In place of calculations or measurements, all entries below give a machine-learned model's estimate of what the named method would yield. Some random noise has been added.

Applied to the sodium–iron complex (Na_La–Fe_i) in hexagonal La2O3 (P-3m1), ML-predicted DFT-HSE06 gives the Eb for neutral defects (positive means attraction) as 4.8 eV.
The ML-predicted DFT-HSE06 result for the E_bind (positive if bound) for neutral defects of the Pdᵢ–Zr_{Hf} center in ferroelectric orthorhombic HfO₂ is 0.7 eV.
As for an overlayer of AgMg(110) on rhombohedral MoB2-structured MoB2(10-14) with H at 2/3 monolayer coverage at the buried interface (remark: not checked against measurements), the film-substrate work of separation (including relaxation, with the impurity remaining on the surface where it is more stable) with ML-predicted DFT-r2SCAN comes out at 1.03 J/m².
If ML-predicted DFT-r2SCAN is used for Ag at an interstitial site at the interface between Hf2La2O7 and Si(001) (remark: an idealized interface; a learned potential made the glass), the resulting best-site segregation energy (interface minus semiconductor interior) is -1.4 eV.
The predicted interface segregation energy (lowest-energy interface site minus semiconductor bulk site) for the Fe interstitial sitting between the Yb film and the SiGe(110) surface (remark: an idealized interface), using ML-predicted DFT-r2SCAN, is -1.5 eV.
